Estimated by a model fitted to DFT

monoclinic hafnia (P21/c), nearest-neighbor Ta_Hf–Se_O pair | estimated hybrid DFT (HSE06) (remark: shallow levels aren't counted) | transition level above valence band (+7/+5) 0.54 eV
alpha-quartz SiO2 (P3221), Sc on Si's site next to a vacancy of Si | ML-estimated hybrid DFT (HSE06) (remark: shallow levels aren't counted) | transition level above valence band (-1/-2) 4.37 eV
ordered Hf0.5Zr0.5O2 (Pc), nearest-neighbor Mn_i–Sr_Hf pair, alloy in an ordered configuration | estimated hybrid DFT (HSE06) (remark: shallow levels aren't counted) | transition level above valence band (-2/-3) 4.84 eV
alpha-aluminum oxide, nearest-neighbor O_i–V_Al pair | estimated hybrid DFT (HSE06) (remark: shallow levels aren't counted) | transition level above valence band (-2/-3) 2.96 eV
bixbyite indium(III) oxide, nearest-neighbor Li_i–V_In pair | estimated hybrid DFT (HSE06) (remark: shallow levels aren't counted) | transition level above valence band (+2/+1) 0.44 eV